Estimated by a model fitted to DFT

YGe3(010) (Cmcm) deposited on Sb2S3(100) (Pnma) was studied in surrogate r2SCAN+rVV10 (remark: this method failed a lab check: work of separation), where its ideal work of separation (W_sep) equals 1.9 J m-2.